# Predictions of a model fitted to DFT for real and hypothetical materials

Formula, Theory, Remark, n-type SBH [eV]
VGe2/4H-SiC(000-1), ML-r2SCAN with HSE06 band edges, this method failed a lab check, 1.85
MgCu2/ZnSe(110), ML-r2SCAN with HSE06 band edges, this method failed a lab check, 0.72